These calculated values have been blurred a little, so none is exact.

The approximate r2SCAN (Ansatz, on a learned potential's structure, coarse mesh, relaxed ang: 6.5) number for the segregation energy per defect of a Σ13(134) grain boundary in Ir with C in hole 3 and F for its roomy atom and N for its tight atom is -0.96 eV.
Density functional theory with approximate HSE06 puts the transition level above valence band (-1/-2) for a C–Mg defect pair (C<sub>Si</sub>–Mg<sub>Si</sub>) in β-Si<sub>3</sub>N<sub>4</sub> (P6<sub>3</sub>/m) at about 2.25 eV.
Note that the approximate r2SCAN lowest energy found relative to the nearest pair (charge +1, 3.26 Å apart) for a F–Ti defect pair (F<sub>O</sub>–Ti<sub>Hf</sub>) in ferroelectric orthorhombic HfO<sub>2</sub> is about 0.31 eV.
Checked the approximate r2SCAN vacancy formation energy for Ni migration by the vacancy mechanism in Rh (Fm-3m, fcc, on Rh's site, paired with a vacancy of Rh) and got 1.7 eV.
This section concerns an O–O defect pair (O<sub>C</sub>–O<sub>C</sub>) in 3C-SiC (F-43m), whose binding energy (positive if they attract) (O_C(+2) + O_C(+2) → O_C–O_C(+4)) in approximate r2SCAN is about -1.35 eV.
The approximate r2SCAN segregation energy at the deepest site for Rh in Ag at 900 K is about 0.05 eV.
The approximate r2SCAN data give the migration barrier (along [0 0 1]) for P migration by the interstitial mechanism in Si3N4 (P63/m, β-phase, charge -1) as 0.79 eV.
Question: For the Si<sub>0.5</sub>Ge<sub>0.5</sub>/Si(001) heterostructure with an interfacial Ge or Si atom replaced by Pb (1.69 × 10¹⁴ atoms per square centimeter) (remark: the alloy is an ordered stand-in), what is the shift of the band offsets (Si0.5Ge0.5 less Si) in approximate HSE06? Answer: about 0.0 eV.
